These calculated values have been blurred a little, so none is exact.

Next is the 2D heterostructure hafnium disulfide/zirconium disulfide (remark: this method failed a lab check: barrier for holes), where approximate r²SCAN+rVV10 with HSE06 band edges puts the valence band offset Ev(ZrS2) − Ev(HfS2) at -0.08 eV.
The approximate r²SCAN+rVV10 with HSE06 band edges value of the valence band offset Ev(SnS2) − Ev(SnSe2) for SnSe2 on SnS2 (remark: this method failed a lab check: barrier for holes) is about -0.66 eV.
In this work, the valence band offset Ev(Mo0.25W0.75Te2) − Ev(SnSe2) for the 2D heterostructure tin diselenide/Mo0.25W0.75Te2 (remark: unreliable, as it has next to no gap; this method failed a lab check: barrier for holes) at the approximate r²SCAN+rVV10 with HSE06 band edges level is 1.43 eV.
The short answer is that the approximate r²SCAN+rVV10 with HSE06 band edges valence band offset Ev(Mo0.25W0.75Se2) − Ev(ZrSSe) for ZrSSe on Mo0.25W0.75Se2 (remark: this method failed a lab check: barrier for holes) is about 1.14 eV.
Modelling the 2D heterostructure platinum disulfide/WSeTe (remark: this method failed a lab check: barrier for holes) with approximate r²SCAN+rVV10 with HSE06 band edges, one finds that the valence band offset Ev(WSeTe) − Ev(PtS2) is about 2.24 eV.
For Mo0.5W0.5Te2 on WSTe (remark: this method failed a lab check: barrier for holes), the valence band offset Ev(WSTe) − Ev(Mo0.5W0.5Te2) expected from approximate r²SCAN+rVV10 with HSE06 band edges is 0.72 eV.
For the 2D heterostructure hafnium diselenide/gallium selenide (remark: this method failed a lab check: barrier for holes), the approximate r²SCAN+rVV10 with HSE06 band edges valence band offset Ev(GaSe) − Ev(HfSe2) is -0.10 eV.
With approximate r²SCAN+rVV10 with HSE06 band edges, the valence band offset Ev(phosphorene) − Ev(SbI3) for the 2D heterostructure antimony triiodide/phosphorene (remark: this method failed a lab check: barrier for holes) is 1.21 eV.
The approximate r²SCAN+rVV10 with HSE06 band edges functional places the valence band offset Ev(PtO2) − Ev(MoTe2) for the 2D heterostructure molybdenum ditelluride/platinum dioxide (remark: this method failed a lab check: barrier for holes) at about -3.0 eV.
The entry for the 2D heterostructure cadmium iodide/lead iodide (remark: this method failed a lab check: barrier for holes) records the approximate r²SCAN+rVV10 with HSE06 band edges valence band offset Ev(PbI2) − Ev(CdI2) as about -0.53 eV.
Modelling MoTeSe on GeSe (remark: this method failed a lab check: barrier for holes) with approximate r²SCAN+rVV10 with HSE06 band edges, one finds that the valence band offset Ev(GeSe) − Ev(MoTeSe) is about 0.15 eV.
Using approximate r²SCAN+rVV10 with HSE06 band edges, we find that the valence band offset Ev(ZrS3) − Ev(SiH) for the 2D heterostructure SiH/zirconium trisulfide (remark: this method failed a lab check: barrier for holes) is about -0.86 eV.
